Estimates, from a fitted model

# ML-estimated refractive index n; ML-estimated bulk modulus B [GPa]; ML-estimated volume per atom [Å³]; ML-estimated Debye temperature Θ_D [K]
LiGaPHO5 | 1.66 87 9.46 570
Tb₃ONS₂ | 2.44 92 19.44 310
Br₄CCuGaO | 1.82 10.5 27.8 130
TaCs0.75K2.25Se4 | 2.06 14.7 34.8 130
neodymium gallium oxide NdGa₃O₆ | 1.94 149 12.08 470
N₂H₈ZnF₄ | 1.44 32.0 8.09 410
K-In compound KIn | 3.45 17.2 36.3 160
Nb₂Ca₃P₄O₁₈ | 1.77 72 12.82 460